Machine-learning estimates, not calculations

monoclinic hafnium dioxide, beryllium at the hafnium position adjacent to a vacant oxygen site (Be(Hf)–Va(O)) by ML-estimated HSE → pairing energy for (Be(Hf)-Va(O))^{0} from Be(Hf)^{2-} + Va(O)^{2+} (positive means attraction) 2.28 eV
wurtzite zinc(II) oxide, lanthanum at the zinc position adjacent to sodium at the zinc position (La(Zn)–Na(Zn)) by surrogate HSE → pairing energy for n-type limit, EF = Ec (positive means attraction) 0.49 eV
InGaZnO4 (IGZO) (P2/m, #10), tantalum at the zinc position adjacent to tungsten at the indium position (Ta(Zn)–W(In)), an ordered alloy by estimated HSE → pairing energy for (Ta(Zn)-W(In))^{5+} from Ta(Zn)^{3+} + W(In)^{2+} (positive means attraction) -1.49 eV
cubic scandium(III) oxide (Ia-3, #206), calcium at the scandium position adjacent to interstitial hydrogen (Ca(Sc)–H(i)) by ML-predicted HSE → pairing energy for (Ca(Sc)-H(i))^{+} from Ca(Sc)^{0} + H(i)^{+} (positive means attraction) 0.21 eV
cubic yttrium(III) oxide, beryllium at the yttrium position adjacent to a vacant oxygen site (Be(Y)–Va(O)) by ML-estimated HSE → pairing energy for (Be(Y)-Va(O))^{2+} from Be(Y)^{0} + Va(O)^{2+} (positive means attraction) 1.38 eV
3C-silicon carbide (F-43m, #216), diffusion of interstitial iodine, +1 charge state by ML-estimated HSE → migration barrier 1.77 eV
rock-salt magnesia, germanium at the magnesium position adjacent to interstitial iron (Ge(Mg)–Fe(i)) by ML-HSE → pairing energy for (Ge(Mg)-Fe(i))^{5+} from Ge(Mg)^{2+} + Fe(i)^{3+} (positive means attraction) -2.14 eV
germanium-I, substitutional tin adjacent to interstitial fluorine (Sn(Ge)–F(i)) by ML-predicted HSE (remark: shallow levels aren't counted) → (+/−) transition level below the conduction band 0.63 eV